Approximate values from a learned model

| Compound | Symmetry | Theory | Estimated E$_{g}$ [eV] |
|---|---|---|---|
| Rb2Ba3Mn4O12 | C2/m | ML-HSE06 | 3.47 |
| CsInWO4BrCl | C2/m | ML-HSE06 | 4.69 |
| Sr$_{2}$AlSi | R3m | ML-HSE06 | 0.00 |
| AgAu$_{2}$TaTe$_{4}$ | P$\bar{4}$2m | ML-HSE06 | 1.59 |
| CH3NH3TlRh2Cl5F | P1 | ML-HSE06 | 2.65 |
| Bi$_{3}$SbS$_{6}$ | Cm | ML-HSE06 | 1.39 |
| Cd6Zn(SeH)Se6Cl | P-1 | ML-HSE06 | 1.91 |
| Ag$_{2}$Mg$_{3}$Cl$_{8}$ | P$\bar{1}$ | ML-HSE06 | 4.70 |
| BaInCr$_{2}$O$_{8}$ | P$\bar{3}$m1 | ML-HSE06 | 0.00 |
| K2Cu2GeSe4 | Ibam | ML-HSE06 | 1.80 |
| LiCuZnSnS$_{4}$ | I$\bar{4}$ | ML-HSE06 | 2.10 |
| Mg$_{2}$FeGaAl$_{2}$O$_{8}$ | C222$_{1}$ | ML-HSE06 | 3.89 |